Machine-learning estimates, not calculations

Mo<sub>3</sub>Al<sub>2</sub>C(100) [P4<sub>1</sub>32] covered by Nb(110) [Im-3m] | ML-estimated r2SCAN+rVV10 | work of separation 4.7 J/m²
Sr<sub>3</sub>V<sub>2</sub>O<sub>8</sub>(01-12) [R-3m] covered by Tc(0001) [P6<sub>3</sub>/mmc] | ML-estimated r2SCAN+rVV10 (remark: this method failed a lab check: work of separation) | work of separation 1.1 J/m²
CsF(100) [Fm-3m] covered by Ta<sub>2</sub>B(001) [I4/mcm] | ML-estimated r2SCAN+rVV10 (remark: this method failed a lab check: work of separation) | work of separation 0.6 J/m²
P21/m Pt6Si5(001) on I-42d AgAlSe2(103) | ML-estimated r2SCAN+rVV10 (remark: this method failed a lab check: work of separation) | work of separation 1.4 J/m²
AgYTe<sub>2</sub>(101) [P-42<sub>1</sub>m] covered by Cr<sub>2</sub>AlC(0001) [P6<sub>3</sub>/mmc] | ML-estimated r2SCAN+rVV10 (remark: this method failed a lab check: work of separation) | work of separation 2.2 J/m²
P63/mmc Tc(0001) on R3m MoS2(0001) | ML-estimated r2SCAN+rVV10 (remark: this method failed a lab check: work of separation) | work of separation 1.6 J/m²
LaSb(100) [Fm-3m] covered by ZrMo<sub>2</sub>(100) [Fd-3m] | ML-estimated r2SCAN+rVV10 | work of separation 2.2 J/m²
In(101) [I4/mmm] covered by Ti<sub>2</sub>InN(10-10) [P6<sub>3</sub>/mmc] | ML-estimated r2SCAN+rVV10 | work of separation 1.4 J/m²
K(110) on BaWO4(101) (scheelite structure) | ML-estimated r2SCAN+rVV10 (remark: this method failed a lab check: a work of adhesion's change between two substrates) | work of separation 0.6 J/m²
Pm-3n V3Sn(100) on C2/c LiTa3O8(110) | ML-estimated r2SCAN+rVV10 (remark: this method failed a lab check: work of separation) | work of separation 1.7 J/m²
BaTe<sub>3</sub>(001) [P-42<sub>1</sub>m] covered by ZnGa<sub>2</sub>O<sub>4</sub>(100) [Fd-3m] | ML-estimated r2SCAN+rVV10 | work of separation 1.3 J/m²
NiSi<sub>2</sub>(110) [Fm-3m] covered by ThSe(100) [Fm-3m] | ML-estimated r2SCAN+rVV10 | work of separation 1.9 J/m²
RuO<sub>2</sub>(110) [P4<sub>2</sub>/mnm] covered by NiSi<sub>2</sub>(111) [Fm-3m] | ML-estimated r2SCAN+rVV10 | work of separation 2.6 J/m²
TaN(100) [Fm-3m] covered by PtCoO<sub>2</sub>(11-20) [R-3m] | ML-estimated r2SCAN+rVV10 | work of separation 3 J/m²
Pd<sub>4</sub>S(110) [P-42<sub>1</sub>c] covered by Re(0001) [P6<sub>3</sub>/mmc] | ML-estimated r2SCAN+rVV10 | work of separation 4.6 J/m²
Hf(0001)/PdCoO<sub>2</sub>(01−12) (delafossite structure) interface | ML-estimated r2SCAN+rVV10 (remark: this method has passed no lab check, and failed one on pairs that react) | work of separation 4.3 J/m²
P4/nmm PbBrF(001) on F-43m GaAs(110) | ML-estimated r2SCAN+rVV10 | work of separation 0.2 J/m²
Cr<sub>3</sub>Si(111) [Pm-3n] covered by Ir<sub>4</sub>Si<sub>5</sub>(10-1) [P2<sub>1</sub>/m] | ML-estimated r2SCAN+rVV10 | work of separation 4.1 J/m²
Bi<sub>2</sub>Se<sub>3</sub>(0001) [R-3m] covered by Ti<sub>2</sub>AlC(0001) [P6<sub>3</sub>/mmc] | ML-estimated r2SCAN+rVV10 (remark: this method failed a lab check: work of separation) | work of separation 3.1 J/m²
NiAl(110) [Pm-3m] covered by TiAl<sub>3</sub>(112) [I4/mmm] | ML-estimated r2SCAN+rVV10 | work of separation 3 J/m²
CaAl<sub>4</sub>O<sub>7</sub>(110) [C2/c] covered by ZrTe(10-10) [P-6m2] | ML-estimated r2SCAN+rVV10 (remark: this method failed a lab check: work of separation) | work of separation 0.5 J/m²
Pr<sub>2</sub>O<sub>2</sub>S(0001) [P-3m1] covered by Nb<sub>5</sub>Ge<sub>3</sub>(110) [I4/mcm] | ML-estimated r2SCAN+rVV10 (remark: this method failed a lab check: work of separation) | work of separation 1.6 J/m²
Er(0001) [P6<sub>3</sub>/mmc] covered by ZrN(100) [Fm-3m] | ML-estimated r2SCAN+rVV10 | work of separation 2.4 J/m²
Ta<sub>5</sub>Si<sub>3</sub>(110) [I4/mcm] covered by FeRh(110) [Pm-3m] | ML-estimated r2SCAN+rVV10 | work of separation 4.2 J/m²
InGaAs<sub>2</sub>(100) [P-4m2] [zincblende (110)] covered by ThN(100) [Fm-3m] | ML-estimated r2SCAN+rVV10 (remark: this method failed a lab check: work of separation) | work of separation 1.4 J/m²
NiAl(110)/TiO2-terminated BaTiO<sub>3</sub>(001) (cubic perovskite structure) interface | ML-estimated r2SCAN+rVV10 (remark: this method failed a lab check: a work of adhesion's change between two substrates) | work of separation 1.6 J/m²
4H SiC(10-10) covered by AgGaSe<sub>2</sub>(103) [I-42d] | ML-estimated r2SCAN+rVV10 | work of separation 2.2 J/m²
Pm-3m TmMg(100) on Pm-3m YAg(110) | ML-estimated r2SCAN+rVV10 | work of separation 2.1 J/m²
ScPd<sub>3</sub>(110) [Pm-3m] covered by HfSi<sub>2</sub>(021) [Cmcm] | ML-estimated r2SCAN+rVV10 | work of separation 3.8 J/m²
LiBr(100) [Fm-3m] covered by Th(100) [Fm-3m] | ML-estimated r2SCAN+rVV10 (remark: this method failed a lab check: work of separation) | work of separation 0.5 J/m²
Li<sub>2</sub>S(111) [Fm-3m] covered by Nb<sub>5</sub>Se<sub>4</sub>(110) [I4/m] | ML-estimated r2SCAN+rVV10 (remark: this method failed a lab check: work of separation) | work of separation 0.4 J/m²
SmRh(100) [Pm-3m] covered by Al(100) [Fm-3m] | ML-estimated r2SCAN+rVV10 | work of separation 4.2 J/m²